Estimates for ideal, clean interfaces

surrogate r2SCAN+rVV10 gives the monoclinic Co2Al9(001)/cubic YNiSb(110) interface (remark: this method failed a lab check: work of separation) a work of separation of 2.33 J/m².
surrogate r2SCAN+rVV10 predicts that the Ba(110)–W2C(101) (ζ-Fe2N structure) interface (remark: this method has passed no lab check, and failed one on pairs that react) has a work of separation of 2.19 J/m².
surrogate r2SCAN+rVV10 predicts that the tetragonal Zr2Ni(110)/hexagonal AuSn(10-11) interface has a work of separation of 3.3 J/m².
surrogate r2SCAN+rVV10 predicts that the tetragonal TaRu(111)/cubic Fe(110) interface has a work of separation of 4.34 J/m².
surrogate r2SCAN+rVV10 predicts that the cubic PrHg(110)/tetragonal NbTe4(110) interface has a work of separation of 1.58 J/m².
surrogate r2SCAN+rVV10 predicts that the cubic Ti2C(100)/tetragonal BaZrN2(001) interface (remark: this method failed a lab check: work of separation) has a work of separation of 1.52 J/m².
surrogate r2SCAN+rVV10 gives the orthorhombic AuSn4(010)/cubic Cu(111) interface a work of separation of 1.94 J/m².
surrogate r2SCAN+rVV10 gives the cubic Ba3SnO(111)/hexagonal Sr3GaN3(0001) interface (remark: this method failed a lab check: work of separation) a work of separation of 1.44 J/m².
surrogate r2SCAN+rVV10 predicts that the orthorhombic Ba2ZnBi2(010)/rhombohedral BaTiF6(01-12) interface has a work of separation of 0.6 J/m².
surrogate r2SCAN+rVV10 predicts that I4/mcm CoSn2(110) on Immm RbO(011) (remark: this method failed a lab check: work of separation) has a work of separation of 0.48 J/m².
surrogate r2SCAN+rVV10 gives the cubic Fe(110)/tetragonal TaO2(100) interface a work of separation of 2.37 J/m².
surrogate r2SCAN+rVV10 predicts that P-62m TaN(10-10) on Pm-3m Ti3AlN(111) has a work of separation of 6.04 J/m².
surrogate r2SCAN+rVV10 predicts that the hexagonal ThIr5(11-21)/tetragonal Ag4SiO4(110) interface (remark: this method failed a lab check: work of separation) has a work of separation of 2.78 J/m².
surrogate r2SCAN+rVV10 gives Fm-3m Ac(100) on Im-3m Ir3Ge7(100) a work of separation of 2.64 J/m².
surrogate r2SCAN+rVV10 predicts that the hexagonal Lu(0001)/cubic C(110) interface (remark: this method failed a lab check: work of separation) has a work of separation of 4.79 J/m².
surrogate r2SCAN+rVV10 gives the cubic ZrN(100)/cubic RuTe2(100) interface (remark: this method failed a lab check: work of separation) a work of separation of 1.74 J/m².
surrogate r2SCAN+rVV10 predicts that Fm-3m DyH2(111) on P42/mnm TiO2(110) (remark: this method failed a lab check: work of separation) has a work of separation of 2.2 J/m².
surrogate r2SCAN+rVV10 gives P-62m Pd2Si(0001) on P63/mmc InGaO3(0001) (remark: this method failed a lab check: work of separation) a work of separation of 1.77 J/m².
surrogate r2SCAN+rVV10 predicts that I4/mmm TiGa3(001) on I41/a CaMoO4(001) (remark: this method failed a lab check: work of separation) has a work of separation of 1.76 J/m².
surrogate r2SCAN+rVV10 predicts that Fm-3m PrH2(111) on P63/mmc RhTe(10-10) has a work of separation of 1.49 J/m².
surrogate r2SCAN+rVV10 predicts that the cubic Fe4N(100)/cubic FeNi3(100) interface has a work of separation of 5.34 J/m².
surrogate r2SCAN+rVV10 gives the orthorhombic ScSi(010)/hexagonal Os(10-10) interface a work of separation of 3.8 J/m².
surrogate r2SCAN+rVV10 gives P4/nmm CuMnAs(001) on R-3m Sr3V2O8(01-12) (remark: this method failed a lab check: work of separation) a work of separation of 0.89 J/m².
surrogate r2SCAN+rVV10 gives the cubic NiSi2(111)/orthorhombic PbCl2(001) interface (remark: this method failed a lab check: work of separation) a work of separation of 0.48 J/m².